C6ClH11O (C2) (ML-estimated average volume per atom: 9.4 Å³)

The ML-estimated Debye temperature of Fe₀.₈Mn₃.₂C lies near 480 K.

P4/mmm PrP5Co | ML-estimated lattice constant c | 7.69 Å

Property summary for CuFeSF: ML-estimated band gap, 2.00 eV.

SiH4 possesses an ML-estimated formation enthalpy of -0.04 eV/atom.

In addition, the ML-estimated static permittivity of GeC is 7.3.

Input parameters for Y₂Bi₂Co₂O₉: ML-estimated static permittivity = 22.4

In contrast, Zr0.9Ta0.1N0.935 has an ML-estimated shear modulus of 184 GPa.